| Crystal | Symmetry | Case | Functional | Remark | Result |
|---|---|---|---|---|---|
| GeY3S4 | I4/mmm | - | ML-r²SCAN | - | shear modulus μ 43.7 GPa |
| amorphous Dy0.7Ga0.3O1.29N0.14 on monolayer MoSe2 | - | - | ML-r²SCAN with hybrid band edges | a learned potential made the glass; this method failed a lab check; 4f levels left out | conduction-edge offset (barrier for electrons) 2.37 eV |
| largely disordered Ru₃Sr on top of a-HfSiO₄, with 4.5 interfacial O atoms per nm² | - | - | ML-r²SCAN | a learned potential made the glass | unrelaxed work of separation 2.21 J/m² |
| a-Se₅₇Ge₂₃In₂₀ | - | - | ML-r²SCAN+rVV10 | a learned potential made the glass | formation energy E_f -0.36 eV per atom |
| Rh | Fm-3m | dilute Y solute | ML-r²SCAN | - | solution enthalpy referenced to the pure solute element -1.12 eV |
| W₂AlSi | No. 225 | - | ML-r²SCAN | - | ħω_p 6.89 eV |
| NaBe₄N₃ | No. 63 | sodium on the nitrogen site (NaN) | ML-DD-RSH-CAM | further charges may be stable | donor level (+/0) above Ev 3.80 eV |
| Mn₃Sb₃Te₅Rh₅ | No. 194 | - | ML-r²SCAN | - | ħω_p 2.30 eV |
| Tb₁₅Nb₃Sb₁₂Te₇ | No. 76 | vacancy-mediated tellurium self-diffusion, path: the easiest | ML-r²SCAN on a learned potential's paths | - | migration energy 2.45 eV |
| MgBe₁₂C₅P₂ | No. 164 | - | ML-r²SCAN+rVV10 | - | shear modulus μ 167 GPa |
| F-43m DyNiSb(100) on F-43m ZrCoBi(100) | - | - | ML-r²SCAN+rVV10 | this method failed a lab check | interfacial work of separation 2.63 J/m² |
| non-crystalline Hf16.2Zr8.7Al7.5Si5.3O43.6N18.7 | - | - | ML-r²SCAN | a learned potential made the glass | static k value 18.4 |
| La | P63/mmc | dilute Bi solute | ML-r²SCAN | - | solution enthalpy referenced to the pure solute element -2.14 eV |
| monoclinic HfSe₃ (001) on top of cubic SnTe (100), lattice match 4 | - | - | ML-r²SCAN+rVV10 | this method failed a lab check | interfacial work of separation 0.35 J/m² |
| SrGeSe₂(112) surface | No. 26 | - | ML-r²SCAN+rVV10 | - | surface formation energy 0.57 J/m² |
| monoclinic As₂Se₃ (010) on a rhombohedral KYS₂ (0001) substrate, lattice match 3 | - | - | ML-r²SCAN+rVV10 with HSE06 band edges | - | band offset VBM(film) − VBM(substrate) -1.09 eV |